Rough figures, taken from calculations and perturbed at random

α-quartz SiO2 (space group P3221), one H atom in an interstitial position adjacent to H at an interstitial site | approximate HSE06 (remark: the host may rearrange around H_i–H_i(-2)) | fixed-charge binding energy for H_i(-1) + H_i(-1) → H_i–H_i(-2): -0.77 eV
wurtzite GaN (space group P63mc), Ge on the Ga site next to Zn replacing a Ga atom | approximate HSE06 | binding energy (positive if they attract) (between neutral defects): 3.44 eV
monoclinic HfO2, Al_Hf-Lu_Hf pair | approximate HSE06 (remark: the host may rearrange around Al_Hf–Lu_Hf(+1); a lower state of Al_Hf–Lu_Hf(+1) may be missing; the host may rearrange around Al_Hf(+1)) | reaction energy gain for Al_Hf(+1) + Lu_Hf(0) → Al_Hf–Lu_Hf(+1): 1.8 eV
wurtzite AlN, B-on-Al substitution with a single N interstitial as its nearest neighbour | approximate HSE06 | binding energy (positive if they attract) (between neutral defects): 1.4 eV
CuAu-I ordered InGaAs2 (space group P-4m2), complex of substitutional silicon on the gallium sublattice and silicon at a gallium site, an ordered alloy | approximate HSE06 (remark: Si_Ga–Si_Ga(+2) can rearrange into a lower defect) | binding energy for E_F pinned at mid-gap: 0.04 eV
silicon, Au_Si-S_Si pair | approximate HSE06 | defect-pair binding energy for Au_Si(-1) + S_Si(0) → Au_Si–S_Si(-1): 1.23 eV
4H-SiC, C_i defect immediately neighbouring B at a site normally held by Si | approximate HSE06 | binding energy for all-neutral constituents: 4.55 eV
2H-MoS2 (space group P63/mmc), complex of chlorine on the sulfur site and chlorine on the sulfur site | approximate HSE06 | neutral binding energy: 0.57 eV
cubic CaF2, F monovacancy with a single La atom replacing Ca as its nearest neighbour | approximate HSE06 (remark: La_Ca–v_F(+2) is lower with its parts further apart) | binding energy evaluated at mid-gap: -0.76 eV
tetragonal SrTiO3, La replacing a Sr atom paired with an extra, interstitial H atom | approximate HSE06 (remark: sensitive to the host's soft mode; the perfect host can distort, which the reference lacks) | reaction energy gain for La_Sr(+1) + H_i(+1) → La_Sr–H_i(+2): -0.33 eV
zinc-blende ZnSe, complex of Li occupying one Zn site and a vacancy left by a missing Se atom at nearest-neighbour separation | approximate HSE06 | pair binding energy for a Fermi level at the conduction band's bottom: 0.65 eV
cuprite Cu2O, nearest-neighbor pair of interstitial hydrogen and a magnesium atom occupying a copper site | approximate HSE06 (remark: the host may rearrange around Mg_Cu–H_i(0); the host may rearrange around Mg_Cu(-1); the host may rearrange around H_i(-1)) | binding energy (positive if they attract) (Fermi level at the conduction band's bottom): 1.16 eV